ML-r²SCAN predicts that trimolybdenum phosphide (Mo$_{3}$P) (C2/m) has a lowest-energy plasmon of 23.5 eV.
ML-r²SCAN predicts that Ca$_{5}$Al$_{2}$Sb (I4/mcm) has a lowest-energy plasmon of 11.4 eV.
ML-r²SCAN predicts that Fe$_{3}$Y$_{3}$ScSe$_{8}$ (R-3m) has a lowest-energy plasmon of 17.4 eV.
ML-r²SCAN predicts that Zr$_{7}$InW$_{16}$ (I4mm) has a lowest-energy plasmon of 19.3 eV.
ML-r²SCAN gives Ba$_{2}$PtZn$_{7}$ (P-4m2) a lowest-energy plasmon of 10.3 eV.
ML-r²SCAN gives ordered W$_{0.5}$Mo$_{0.5}$Re (F-43m) a lowest-energy plasmon of 13.3 eV.
ML-r²SCAN predicts that Ta$_{5}$Ga (Cmmm) has a lowest-energy plasmon of 21.4 eV.
ML-r²SCAN gives Mn2CrGa (P4/mmm) a lowest-energy plasmon of 15.7 eV.
ML-r²SCAN gives ZrRuPtIn (I-4m2) a lowest-energy plasmon of 13.9 eV.
ML-r²SCAN predicts that rock-salt thulium monoantimonide has a lowest-energy plasmon of 14.8 eV.
ML-r²SCAN gives Li$_{3}$NpSe$_{4}$ (P-43m) a lowest-energy plasmon of 10.5 eV.
ML-r²SCAN gives La$_{2}$SnSi$_{2}$ (Cm) a lowest-energy plasmon of 13.3 eV.